Machine-learning estimates, not calculations

| crystal | theory | remark | work of separation [J/m²] |
|---|---|---|---|
| Cu(110) (Fm-3m)/Pb$_2$OClF(001) (Cmme) | ML-r2SCAN+rVV10 | this method failed a lab check: work of separation | 0.78 |
| LuRh$_2$(100) (Fd-3m)/Nb$_3$Au(100) (Pm-3n) | ML-r2SCAN+rVV10 | - | 5.11 |
| Fd-3m YNi2(111) on P21/m HfS3(001) | ML-r2SCAN+rVV10 | this method failed a lab check: work of separation | 2.32 |
| MoC(10−10) (tungsten carbide structure) with a Pt$_3$Sn(111) overlayer | ML-r2SCAN+rVV10 | this method has passed no lab check, and failed one on pairs that react | 3.19 |